Estimates, from a fitted model

Columns: ML-estimated fusion temperature [kelvins]; ML-estimated volume per atom [Å³]; ML-estimated highest optical phonon frequency [cm⁻¹]
BrF is 250 22 485
Mn-Mg-Ga compound MnMgGa (Pnma, No. 62) is 1089 16.9 293
sodium aluminum hydride (Na3Al5H18) is 478 11.5 1876
MnAsIr is 1418 15.2 280
lanthanum nickel germanide (La2Ni3Ge5) is 1452 17.8 256
potassium lanthanum chloride (K3LaCl6) is 939 32 247
I213 Fe2Pd3S2 is 1148 15.0 345
Ca-Pd-Al compound Ca26Pd8Al9 is 1024 28 278
Li3.8Na0.2SeO5 is 1103 10.4 872
Br6Ir4Te is 896 25 256
barium sodium fluoride (BaNa2F4) is 1138 15.4 360
lanthanum germanide (LaGe3) is 1374 22 204
Al-In compound Al2In is 691 19.8 257
Na2S3 is 624 22 473
MgV3Te3Cl11 is 573 26 445
Sr3SiH2 (Fddd, No. 70) is 1220 25 791